formula	theory	interface energy per unit area [J m-2]
AlSb (001) covered by Ni$_4$B$_3$	ML-r2SCAN	0.91
TaSi2 on AlGaN2(10-10)	ML-r2SCAN	2.01
AlGaN$_2$ (000$\bar{1}$) covered by Zr$_2$Cu	ML-r2SCAN	-1.01
BePd on Ge(001)	ML-r2SCAN	0.81